formula	symmetry	theory	interband part of Im ε(ω) at a photon energy of 1.5 eV
Pt2Sn5Sr4	I4/mcm	ML-r²SCAN	16
As3DyPt4	P4/mmm	ML-r²SCAN	20
IrNb6Sb	Pm-3	ML-r²SCAN	52
Zr5Pd10Pt9Au6	Cmcm	ML-r²SCAN	32
Sc2Ir3PtSi4	P-4m2	ML-r²SCAN	23
AlPt4Sc3	I4/mmm	ML-r²SCAN	12
Hf2VPd	P4/mmm	ML-r²SCAN	27
Au8Cu16Sn2Zn	Pbam	ML-r²SCAN	12